Output of a DFT surrogate for possibly hypothetical materials (not simulated directly):

ML-r2SCAN meta-GGA predicts that La₁₂Cu₃As₁₁Se₄S₂ in C2/m, No. 12 has a cohesive energy with spin-orbit coupling of 5.04 eV/atom.

ML-r2SCAN + SOC predicts that Rb3KSe2 in P-4m2 has a valence spin splitting of 0.01 meV.